ML estimates for possibly hypothetical materials (not simulated directly).

Calculations on amorphous Sc46Y28P26 oxide with ML-r2SCAN with HSE06's shift (remark: a learned potential made the glass; this method failed a lab check) yield an estimated optical band gap (Tauc) of 5.84 eV.
With ML-r2SCAN with HSE06's shift, we obtain for amorphous Ge₁₅Se₃₁Te₅₄ (remark: a learned potential made the glass; this method failed a lab check) an estimated optical band gap (Tauc) of 0.83 eV.
Calculations on amorphous Ga36In64 with ML-r2SCAN with HSE06's shift (remark: a learned potential made the glass; this method failed a lab check) yield an estimated optical band gap (Tauc) of 0.96 eV.
Calculations on amorphous 76.2SiO₂–19Al₂O₃–4.8MgO (mol%) with ML-r2SCAN with HSE06's shift (remark: a learned potential made the glass; this method failed a lab check) yield an estimated optical band gap (Tauc) of 6.53 eV.
Calculations on amorphous 71TiO₂–22SiO₂–7BaO (mol%) with ML-r2SCAN with HSE06's shift (remark: a learned potential made the glass; this method failed a lab check) yield an estimated optical band gap (Tauc) of 4.21 eV.
Calculations on amorphous Te74Ba21Zr5 oxide with ML-r2SCAN with HSE06's shift (remark: a learned potential made the glass; this method failed a lab check) yield an estimated optical band gap (Tauc) of 3.73 eV.
Calculations on amorphous B59Ge23Si12Zn6 oxide with ML-r2SCAN with HSE06's shift (remark: a learned potential made the glass; this method failed a lab check) yield an estimated optical band gap (Tauc) of 5.97 eV.
Calculations on amorphous 77.8ZrO₂–14.1TiO₂–5.4Nb₂O₅–2.7La₂O₃ (mol%) with ML-r2SCAN with HSE06's shift (remark: a learned potential made the glass; this method failed a lab check) yield an estimated optical band gap (Tauc) of 4.42 eV.
Calculations on amorphous Hf52Mo42La6 oxide with ML-r2SCAN with HSE06's shift (remark: a learned potential made the glass; this method failed a lab check) yield an estimated optical band gap (Tauc) of 4.04 eV.
Calculations on amorphous Ta₀.₈Nb₀.₂O₀.₉₇₆N₁.₀₁₆ with ML-r2SCAN with HSE06's shift (remark: a learned potential made the glass; this method failed a lab check) yield an estimated optical band gap (Tauc) of 3.08 eV.
With ML-r2SCAN with HSE06's shift, we obtain for amorphous Ge61Al17Zr13B9 oxynitride with 36% N (remark: a learned potential made the glass; this method failed a lab check) an estimated optical band gap (Tauc) of 3.72 eV.
With ML-r2SCAN with HSE06's shift, we obtain for amorphous 95PbO–5HfO₂ (mol%) (remark: a learned potential made the glass; this method failed a lab check) an estimated optical band gap (Tauc) of 2.64 eV.
With ML-r2SCAN with HSE06's shift, we obtain for amorphous As₂₃Se₂₆Te₂₉S₂₂ (remark: a learned potential made the glass; this method failed a lab check) an estimated optical band gap (Tauc) of 1.03 eV.
With ML-r2SCAN with HSE06's shift, we obtain for amorphous 84.4MgO–15.6B₂O₃ (mol%) (remark: a learned potential made the glass; this method failed a lab check) an estimated optical band gap (Tauc) of 5.18 eV.
With ML-r2SCAN with HSE06's shift, we obtain for amorphous Sb₃₆Se₃₅Te₂₉ (remark: a learned potential made the glass; this method failed a lab check) an estimated optical band gap (Tauc) of 0.96 eV.
With ML-r2SCAN with HSE06's shift, we obtain for amorphous Ge₅₃Sb₆Te₂₄Se₁₇ (remark: a learned potential made the glass; this method failed a lab check) an estimated optical band gap (Tauc) of 0.41 eV.